Machine-learning estimates for materials that may not exist.

We ran ML-DFT-r2SCAN on tetragonal Hf3ScCoGe (hafnium scandium cobalt germanide) (space group #97) and found that its maximum Drude plasma frequency is 2.3 eV.
When the neutral Gd vacancy (V_Gd) in triclinic Gd3BaO6 (gadolinium barium oxide) (space group #2) (Gd-rich chemical potentials) is calculated with ML-DFT-r2SCAN, the change in total magnetic moment is -0.8 μ_B.
When PdSi(111) on a PaIr3(111) substrate is calculated with ML-r2SCAN+rVV10, the Φ(PdSi) − Φ(PaIr3) is 0.2 eV.
We ran ML-r2SCAN+rVV10 and r2SCAN on monoclinic K2TiSe3 (potassium titanium selenide) (space group #12) and found that its band center of the strongest IR absorption is 241 1/cm.
We ran ML-DFT-r2SCAN on MgPtAu (space group Cmcm) and found that its universal anisotropy index A^U is 0.8.
We ran ML-DFT-r2SCAN on orthorhombic intermetallic BaYMg10 (space group #47) and found that its reflectance dip wavelength is 573 nm.
We ran ML-DFT-HSE06 on monoclinic SrInO2Cl (space group #12) and found that its estimated E_g (direct) is 4.3 eV.
We ran ML-DFT-r2SCAN on hexagonal RbMnH3 (rubidium manganese hydride) (space group #194) and found that its conduction-band density-of-states effective mass is 1.6 m_e.
When K2Cu2O3 (space group Ima2) is calculated with ML-r2SCAN+U, the volumetric mass density is 3.8 g/cm^3.
When KMgH3(110) on a Cu(111) substrate, coincidence cell 2 is calculated with ML-r2SCAN+rVV10, the shortest distance across the interface is 1.6 Å.
When rhombohedral InNbO3 (indium niobium oxide) (space group #148) is calculated with ML-r2SCAN+rVV10 shifted to the HSE06 gap, the ordinary-ray index of refraction at a wavelength of 589 nm is 2.7.
When the neutral Co vacancy (V_Co) in rhombohedral AgCoTe2 (silver cobalt telluride) (space group #166) (Co-rich chemical potentials) is calculated with ML-DFT-r2SCAN, the change in total magnetic moment is 0.0 μ_B.
We ran ML-r2SCAN+rVV10 on monoclinic In4GeTe2Se (space group #10) and found that its DOS at the Fermi level is 0.32 per eV per atom.
We ran ML-r2SCAN+rVV10 on Rh(111)/TiC(001) and found that its interfacial separation is 1.8 Å.
We ran ML-DFT-r2SCAN on orthorhombic Cu2PdGe (copper palladium germanide) (space group #63) and found that its CIELAB lightness is 83.
When K2ZrAl7Au9 (space group Cmcm) is calculated with ML-DFT-r2SCAN, the maximum Drude plasma frequency is 4.3 eV.
We ran ML-r2SCAN shifted to the HSE06 gap on TlEr3GeS7 (space group P63) and found that its static electronic birefringence is 0.024.
When monoclinic YbLu2Po4 (space group #11) is calculated with ML-DFT-r2SCAN, the energy of the lowest plasmon mode is 15 eV.
We ran ML-r2SCAN+rVV10 shifted to the HSE06 gap on tetragonal Tl4Zr2OBr10 (space group #139) and found that its direct absorption edge (α = 10 μm⁻¹) is 3.9 eV.
When monoclinic TiSn2O6 (titanium tin oxide) (space group #15) (T/K = 300) is calculated with ML-DFT-r2SCAN, the frequency at 50% cumulative lattice thermal conductivity is 61 1/cm.
We ran ML-DFT-r2SCAN on La2CaZn (space group P4mm) and found that its imaginary dielectric function ε_2(633 nm) is 18.
We ran ML-r2SCAN+rVV10 with HSE06 band edges on the SrAgP(10-12)/CuCl(100) heterojunction and found that its conduction-band edge of SrAgP above that of CuCl is -0.1 eV.
When tetragonal intermetallic W2Tc (space group #139) is calculated with ML-r2SCAN+rVV10, the cohesive energy (E_coh) is 7.6 eV atom⁻¹.
When monoclinic TlZrS2F (space group #11) is calculated with ML-DFT-r2SCAN, the stiffness coefficient c66 is 19 GPa.